Estimates from a network trained on simulations (not first-principles results)

1. CrOCl in Pmmn, (001) surface: ML-r2SCAN+rVV10 VBM depth below vacuum 6.74 eV
2. Ca3As2O8 in R-3m, #166, (0001) facet: ML-DFT-r2SCAN VBM depth below vacuum 5.16 eV
3. K4Na6Pt3Rh2C10 in P1, #1, (1-11) facet: ML-DFT-r2SCAN VBM depth below vacuum 2.45 eV
4. Rb2NaNbTe4 in I-42m, #121, (101) facet: ML-r2SCAN+rVV10 VBM depth below vacuum 4.31 eV
5. CrO2F2 in P21/c, #14, (100) facet: ML-r2SCAN+rVV10 VBM depth below vacuum 9.26 eV
6. CaAgCuCl4 in Imma, #74, (010) facet: ML-DFT-r2SCAN VBM depth below vacuum 5.49 eV
7. Zn2MoO4 in C2/c, #15, (010) facet: ML-r2SCAN+U VBM depth below vacuum 5.93 eV
8. PbSm2TiO7 in P4122, #91, (112) facet: ML-DFT-r2SCAN (remark: 4f levels left out) VBM depth below vacuum 6.12 eV